Compound  Space group  Case  Functional  Remark  Result
La2RhAgSn  P2_1/m, #11  -  ML-DFT (r2SCAN)  -  Drude plasma energy ħΩ_p 2.30 eV
KPdCu  P6_3/mmc, #194  -  ML-DFT (r2SCAN)  -  shear modulus G 18.4 GPa
NbZn3 on AlN(10-10)  -  -  ML-r²SCAN with HSE06 band edges  this method failed a lab check  Schottky barrier height for electrons 2.83 eV
TiCoBi  F-43m  V on Co's site  ML-hybrid DFT (HSE06)  further charges may be stable  (0/−) charge transition level above the VBM 0.78 eV
ZrAsO4  Cm, #8  -  ML-DFT (r2SCAN)  -  CBM effective mass 1.53 m0
Li6MnO4  P63mc  -  ML-hybrid DFT (HSE06)  -  ion-clamped dielectric constant 2.98
Ac2FeAlO6  P4/mbm  -  ML-hybrid DFT (HSE06)  -  predicted E_gap 3.62 eV
ZrPtAl5  P4/mmm, #123  -  ML-DFT-PBEsol  -  shear modulus G 64 GPa
Ga3AlSb4  P-43m  Zn on Ga's site, in the growth that favours it most  ML-r²SCAN+rVV10 with HSE06 band edges  further charges may be stable  formation energy with the Fermi level at midgap -0.11 eV
tantalum hemicarbide (01-11)/tungsten mononitride (0001)  -  -  ML-r²SCAN+rVV10  this method failed a lab check  work of interfacial separation 5.73 J/m²
TmMoO4  P-1  (001) surface  ML-DFT (r2SCAN)  4f levels left out  VBM depth below vacuum 5.21 eV
ZrWB3  Cmcm, #63  interchange of one B atom and one W atom, charge: 0  ML-DFT (r2SCAN)  -  total energy change on exchanging the positions of two nearby atoms 7.09 eV